Output of a DFT surrogate for possibly hypothetical materials:

ML-r2SCAN with HSE06 band edges run on BaAg₂GeS₄ [P3₁21], point defect v_Ag (remark: further charges may be stable) finished: (0/−) CTL above the VBM = 0.14 eV
ML-r2SCAN with HSE06 band edges run on CuZn2AlSe4 [I-42m], Li on Zn's site (remark: further charges may be stable) finished: (0/−) CTL above the VBM = 0.21 eV
ML-r2SCAN with HSE06 band edges run on CaNb₂O₄ [Pbcm], point defect Cl_O (remark: further charges may be stable) finished: (0/−) CTL above the VBM = 1.03 eV
ML-DD-RSH-CAM run on Ba3ZnPtO6 [R-3c], N on O's site (remark: further charges may be stable) finished: (0/−) CTL above the VBM = 2.81 eV
ML-r2SCAN with HSE06 band edges run on C₁₁H₁₀CrO₃ [P2₁/m], point defect v_O (remark: further charges may be stable) finished: (0/−) CTL above the VBM = 3.26 eV
ML-HSE06 run on Na₃AgO₂ [Ibam], point defect P_O (remark: further charges may be stable) finished: (0/−) CTL above the VBM = 1.50 eV
ML-HSE06 run on SiTiO₄ [I4/mmm], point defect N_O (remark: further charges may be stable) finished: (0/−) CTL above the VBM = 2.04 eV
ML-HSE06 run on Sr₃MgPtO₆ [R-3c], point defect Fe_Mg (remark: further charges may be stable) finished: (0/−) CTL above the VBM = 3.71 eV
ML-HSE06 run on Li₆NBr₃ [Ibca], vanadium-for-Li substitution (remark: further charges may be stable) finished: (0/−) CTL above the VBM = 3.51 eV
ML-r2SCAN with HSE06 band edges run on MgCN2 [P63/mmc], Al on Mg's site (remark: further charges may be stable) finished: (0/−) CTL above the VBM = 3.92 eV
ML-r2SCAN with HSE06 band edges run on strontium zincate (SrZnO₂) [Pnma], point defect F_O (remark: further charges may be stable) finished: (0/−) CTL above the VBM = 3.76 eV
ML-HSE06 run on Zn₂Si₂SbAs₃ [C2], point defect Al_Si (remark: further charges may be stable) finished: (0/−) CTL above the VBM = 0.02 eV